Q: What does ML-r2SCAN+rVV10 give for two-layer HfTe<sub>2</sub> (remark: this method failed a lab check)?
A: The separation energy per unit area is 0.310 J/m^2.